Surrogate-model predictions

According to estimated HSE06, the P_C–Te_C center in 4H-CSi has a pair binding energy ((P_C–Te_C) (q = +1) from P_C (q = +1) + Te_C (q = 0), positive means attraction) of -0.13 eV. According to ML-predicted HSE06, the Au_Si–Pt_Si center in diamond cubic Si (space group Fd-3m) has a pair binding energy ((Au_Si–Pt_Si) (q = -1) from Au_Si (q = -1) + Pt_Si (q = 0), positive means attraction) of 1.59 eV. At the estimated HSE06 level, the C_O–W_Zr center in ordered Hf0.5Zr0.5O2 (space group Pc) (ordered alloy structure) shows a pair binding energy ((C_O–W_Zr) (q = -4) from C_O (q = -2) + W_Zr (q = -2), positive means attraction) of 0.2 eV. At the ML-predicted HSE06 level, the B_C–Pt_C center in C (space group Fd-3m) shows a pair binding energy ((B_C–Pt_C) (q = -1) from B_C (q = -1) + Pt_C (q = 0), positive means attraction) of 0.3 eV. At the estimated HSE06 level, the v_N–Li_i center in wurtzite GaN shows a pair binding energy ((v_N–Li_i) (q = +2) from v_N (q = +1) + Li_i (q = +1), positive means attraction) of -0.19 eV. At the ML-predicted HSE06 level, the Ge_W–Re_W center in 2H-S2W shows a pair binding energy ((Ge_W–Re_W) (q = -1) from Ge_W (q = -2) + Re_W (q = +1), positive means attraction) of 0.94 eV. At the estimated HSE06 level, the Li_Al–Y_Al center in sapphire (Al2O3) shows a pair binding energy ((Li_Al–Y_Al) (q = +1) from Li_Al (q = +1) + Y_Al (q = 0), positive means attraction) of 0.77 eV. According to ML-HSE06, the Al_Zn–Si_In center in GaInO4Zn (space group P2/m) (ordered alloy structure) has a pair binding energy (EF at midgap, positive means attraction) of -0.19 eV. At the ML-estimated HSE06 level, B on W's site next to Ta on W's site in 2H-WSe2 (space group P63/mmc) shows a pair binding energy (neutral pair from neutral constituents, positive means attraction) of 0.46 eV. According to ML-estimated HSE06, the Re_La–Ta_La center in hexagonal La2O3 (space group P-3m1) has a pair binding energy ((Re_La–Ta_La) (q = -2) from Re_La (q = -2) + Ta_La (q = 0), positive means attraction) of 1.03 eV. According to ML-estimated HSE06, the Be_i–Ni_i center in monoclinic O2Zr (space group P2_1/c) has a pair binding energy ((Be_i–Ni_i) (q = +2) from Be_i (q = +2) + Ni_i (q = 0), positive means attraction) of 0.36 eV. At the ML-estimated HSE06 level, the B_Al–Be_i center in wurtzite AlN (space group P6_3mc) shows a pair binding energy (neutral pair from neutral constituents, positive means attraction) of 1.2 eV. According to surrogate HSE06, N on O's site next to Sc on Hf's site in monoclinic HfO2 (space group P21/c) has a pair binding energy (Fermi level at the host's own trapped hole's level, positive means attraction) of 1.22 eV. According to ML-HSE06, the S_O–v_O center in bixbyite In2O3 has a pair binding energy (Fermi level at the host's own trapped hole's level, positive means attraction) of -2.74 eV. At the ML-HSE06 level, the Ge_Cu–Mg_Cu center in Cu2O (space group Pn-3m) shows a pair binding energy ((Ge_Cu–Mg_Cu) (q = 0) from Ge_Cu (q = 0) + Mg_Cu (q = 0), positive means attraction) of 0.68 eV. According to surrogate HSE06, the B_Ga–Li_Ga center in cubic AsGa has a pair binding energy ((B_Ga–Li_Ga) (q = -1) from B_Ga (q = 0) + Li_Ga (q = -1), positive means attraction) of 0.14 eV.